Rough figures, taken from calculations and perturbed at random

corundum (Al2O3), substitutional Ca on the Al site next to Mg substituting for Al | approximate HSE06 | binding energy when E_F lies at mid-gap: -0.58 eV
monoclinic HfO2, Lu_Hf-N_O complex | approximate HSE06 | binding energy of the -2 complex: -0.73 eV
4H-SiC in P63mc, complex of aluminum in place of one silicon atom and fluorine replacing a carbon atom | approximate HSE06 | defect-pair binding energy for Al_Si(-1) + F_C(+3) → Al_Si–F_C(+2): 2.34 eV
alpha-GaN, C on N's site next to F on N's site | approximate HSE06 | binding energy (positive if they attract) (C_N(0) + F_N(+2) → C_N–F_N(+2)): 0.07 eV
2H-AlN, germanium on the aluminum site next to interstitial hydrogen | approximate HSE06 | complex binding energy, Ge_Al(+1) + H_i(+1) → Ge_Al–H_i(+2): -0.15 eV
monoclinic ZrO2 in P21/c, Mg at a site normally held by Zr in the first coordination shell of Ga at a site normally held by Zr | approximate HSE06 (remark: the host may rearrange around Ga_Zr–Mg_Zr(0)) | binding energy (positive if they attract) (between neutral defects): 0.9 eV
Hf0.5Zr0.5O2 in hafnia's polar orthorhombic form, with Hf and Zr in alternate (001) planes, single W atom replacing Hf immediately neighbouring the Y_Hf substitutional defect | approximate HSE06 | charge-conserving binding energy for W_Hf(+2) + Y_Hf(-1) → W_Hf–Y_Hf(+1): 0.61 eV
germanium, As_Ge-P_Ge complex | approximate HSE06 | binding energy of the neutral pair: 1.09 eV